Values estimated by a neural network for real and hypothetical materials (not calculations)

ML-r²SCAN+rVV10 run on amorphous Mg85Si9Zr6 oxide (remark: a learned potential made the glass) finished: Young modulus = 125 GPa
ML-r²SCAN+rVV10 run on melt-quenched amorphous Ta27.6Zr1.1O71.3 (remark: a learned potential made the glass) finished: Young modulus = 93 GPa
ML-r²SCAN+rVV10 run on melt-quenched amorphous Zr31.1Y2.7O66.2 (remark: a learned potential made the glass) finished: Young modulus = 139 GPa
ML-r2SCAN meta-GGA run on a-Fe3Zr (remark: a learned potential made the glass; the modulus is about 15% above a fully relaxed glass's) finished: Young modulus = 114 GPa
ML-r²SCAN+rVV10 run on melt-quenched amorphous GeTeS (atomic ratio Ge:Te:S = 49:20:31) (remark: a learned potential made the glass) finished: Young modulus = 31.3 GPa
ML-r²SCAN+rVV10 run on amorphous Hf58Ta27Ba15 oxide (remark: a learned potential made the glass) finished: Young modulus = 107 GPa
ML-r²SCAN+rVV10 run on melt-quenched amorphous Zr13.2Hf12.8Al10.6O53.8N9.5 (remark: a learned potential made the glass) finished: Young modulus = 151 GPa
ML-r2SCAN meta-GGA run on a-CaMgLa (atomic ratio Ca:Mg:La = 63:32:5) (remark: a learned potential made the glass; the modulus is about 15% above a fully relaxed glass's) finished: Young modulus = 20.3 GPa
ML-r²SCAN+rVV10 run on melt-quenched amorphous Si26.8Al12O40.4N20.8 (remark: a learned potential made the glass) finished: Young modulus = 145 GPa
ML-r2SCAN meta-GGA run on a-NiFeB (atomic ratio Ni:Fe:B = 53:23:24) (remark: a learned potential made the glass; the modulus is about 15% above a fully relaxed glass's) finished: Young modulus = 153 GPa
ML-r²SCAN+rVV10 run on melt-quenched amorphous GeSiSe (atomic ratio Ge:Si:Se = 44:12:44) (remark: a learned potential made the glass) finished: Young modulus = 36.1 GPa
ML-r²SCAN+rVV10 run on melt-quenched amorphous Nb13.8Sr13.1Si8.5O64.6 (remark: a learned potential made the glass) finished: Young modulus = 61 GPa